Estimated by a model fitted to DFT

compound  functional  remark  work of separation [J m⁻²]
Pm-3m TiRe(110) on Im-3m Li(100)  ML-predicted r2SCAN+rVV10  -  2.3
Fm-3m ThGe(100) on R-3m NaTlO2(10-14)  ML-predicted r2SCAN+rVV10  this method failed a lab check: work of separation  2.3
ZnO2H2(001) [P212121] with a TaN(100) [Fm-3m] overlayer  ML-predicted r2SCAN+rVV10  this method failed a lab check: work of separation  1.4
Fd-3m YIr2(110) on R-3c InF3(10-14)  ML-predicted r2SCAN+rVV10  this method failed a lab check: work of separation  3.3
InVO4(010) [Cmcm] with an As(0001) [R-3m] overlayer  ML-predicted r2SCAN+rVV10  this method failed a lab check: work of separation  0.5
ZnTe(110) [F-43m] with a PtSi(100) [Pnma] overlayer  ML-predicted r2SCAN+rVV10  this method failed a lab check: work of separation  1.2
TeO3(01-12) [R-3c] with an Ir3Si(101) [I4/mcm] overlayer  ML-predicted r2SCAN+rVV10  this method failed a lab check: work of separation  3.2
Im-3m V(110) on I-4 Ni3P(101)  ML-predicted r2SCAN+rVV10  -  4.8
Nb2AlC(0001) [P63/mmc] with a NdGa2(0001) [P6/mmm] overlayer  ML-predicted r2SCAN+rVV10  -  3.7
NdSe(100) [Fm-3m] with a CuAl(11-2) [C2/m] overlayer  ML-predicted r2SCAN+rVV10  -  1.6
P6/mmm FeSn(0001) on I41/amd Sn(110)  ML-predicted r2SCAN+rVV10  -  2.3
NaHoS2(0001) [R-3m] with an YTaO4(010) [P2/c] overlayer  ML-predicted r2SCAN+rVV10  -  0.4